Learned estimates of DFT results (not calculations).

formula, theory, remark, interfacial work of separation [J/m2]
TlSbTe2(10-14)/BaAl2O4(0001) interface, ML-r2SCAN+rVV10, this method failed a lab check, 0.70